Approximate values: calculated results with some random noise added.

The predicted electron barrier from the first layer into the second for In0.6875Ga0.3125As0.375P0.625/In0.6875Ga0.3125As0.25P0.75 on InP(001), using approximate HSE06 + spin-orbit coupling, is -0.04 eV.
Approximate HSE06 + spin-orbit coupling electron barrier from the first layer into the second for MgSe/MgS0.625Te0.375 on InP(110): 0.03 eV.
With exchange and correlation described by approximate HSE06 + spin-orbit coupling, the electron barrier from the first layer into the second for InAs0.1875P0.75Sb0.0625/Zn0.75Cd0.25S0.4375Te0.5625 on InP(110) (remark: this method failed a lab check: barrier for electrons) is about 0.6 eV.
Applied to the Hg0.4375Zn0.1875Cd0.375S–Ge heterointerface, coherently strained to (110)-oriented Ge (remark: this method failed a lab check: barrier for electrons), approximate HSE06 + spin-orbit coupling gives the electron barrier from the first layer into the second as 0.72 eV.
With exchange and correlation described by approximate HSE06 + spin-orbit coupling, the electron barrier from the first layer into the second for the SiGe (71.875% Ge)–SiGe (56.25% Ge) heterointerface, coherently strained to (001)-oriented Si0.875Sn0.125 is about -0.11 eV.
Approximate HSE06 + spin-orbit coupling | InAs0.625P0.375/InAs0.3125P0.6875 on InP0.8125Sb0.1875(001) | electron barrier from the first layer into the second | 0.07 eV
The approximate HSE06 + spin-orbit coupling number for the electron barrier from the first layer into the second of Al0.375Ga0.625N/In0.25Al0.75N on GaN(0001) is -0.7 eV.
The electron barrier from the first layer into the second that approximate dielectric-dependent hybrid + spin-orbit coupling assigns to KTa0.75Nb0.25O3/La0.5Bi0.5ScO3 on La0.5Bi0.5ScO3(001) (remark: this method failed a lab check: barrier for electrons) is 0.99 eV.
For the electron barrier from the first layer into the second of the GaAsSb (87.5% Sb)–GaSb heterointerface, coherently strained to (001)-oriented InP0.75Sb0.25, approximate HSE06 + spin-orbit coupling yields 0.10 eV.
For reference, the approximate HSE06 + spin-orbit coupling electron barrier from the first layer into the second for the GaP–AlGaP (87.5% Al) heterointerface, coherently strained to (001)-oriented GaP is -0.49 eV.
The electron barrier from the first layer into the second for the InP–In0.375Al0.625As0.6875P0.3125 heterointerface, coherently strained to (001)-oriented InP, according to approximate HSE06 + spin-orbit coupling, is 0.48 eV.
We report the approximate HSE06 + spin-orbit coupling electron barrier from the first layer into the second for the GaAsSb (50% Sb)–InAlAs (81.25% In) heterointerface, coherently strained to (001)-oriented In0.8125Al0.1875As as -0.31 eV.
Within the approximate HSE06 + spin-orbit coupling approximation, the electron barrier from the first layer into the second for the InAlP (25% In)–Ge heterointerface, coherently strained to (110)-oriented GaAs (remark: this method failed a lab check: barrier for electrons) takes the value about 0.14 eV.
If you need the electron barrier from the first layer into the second for NaNbO3/NaSbO3 on NaNbO3(001) (remark: this method failed a lab check: barrier for electrons), approximate dielectric-dependent hybrid + spin-orbit coupling gives -0.7 eV.
We consider the InGaSb (25% In)–InAlSb (18.75% In) heterointerface, coherently strained to (001)-oriented In0.1875Al0.8125Sb, for which the approximate HSE06 + spin-orbit coupling electron barrier from the first layer into the second is about 0.85 eV.
Going by approximate HSE06 + spin-orbit coupling, the electron barrier from the first layer into the second for the AlAs–GaAsSb (18.75% Sb) heterointerface, coherently strained to (001)-oriented GaAs0.8125Sb0.1875 should be about -0.1 eV.
If approximate HSE06 + spin-orbit coupling is used for the SiGe (21.875% Ge)–SiSn (12.5% Sn) heterointerface, coherently strained to (001)-oriented Si0.75Ge0.25, the resulting electron barrier from the first layer into the second is 0.08 eV.
